# Learned estimates of DFT results for real and hypothetical materials

Calculations on CrSTe (P3m1) with ML-r2SCAN+rVV10 (remark: without LO-TO splitting) yield a maximum zone-center phonon frequency (no LO-TO splitting) of 332 1/cm.

Calculations on Ba$_3$LaO$_6$Rh (R-3c) with ML-r²SCAN (remark: without LO-TO splitting) yield a maximum zone-center phonon frequency (no LO-TO splitting) of 523 1/cm.